Estimated by a model fitted to DFT

Fm-3m Ac(111) on Pnma BaCl2(001) by ML-r²SCAN+rVV10 (remark: this method failed a lab check: work of separation) → work of separation 0.58 J/m²
monoclinic LaTaO4(100) with a cubic MgAu(110) overlayer by ML-r²SCAN+rVV10 (remark: this method failed a lab check: work of separation) → work of separation 1.09 J/m²
rhombohedral MgCN2(01-12) with a cubic BaMoO3(100) overlayer by ML-r²SCAN+rVV10 (remark: this method failed a lab check: work of separation) → work of separation 0.94 J/m²
orthorhombic Ag2O3(110) with a NaCl-type LiI(111) overlayer by ML-r²SCAN+rVV10 → work of separation 1.44 J/m²
monoclinic Pd7Se2(100) with a tetragonal CoPt(101) overlayer by ML-r²SCAN+rVV10 → work of separation 2.75 J/m²
monoclinic HfSe3(10-1) with a NaCl-type InTe(110) overlayer by ML-r²SCAN+rVV10 (remark: this method failed a lab check: work of separation) → work of separation 0.54 J/m²
hexagonal ScB2(11-20) with a hexagonal Hf(10-10) overlayer by ML-r²SCAN+rVV10 → work of separation 4.14 J/m²
SiO2(110) (I-42d) with a cubic PrH2(110) overlayer by ML-r²SCAN+rVV10 (remark: this method failed a lab check: work of separation) → work of separation 1.95 J/m²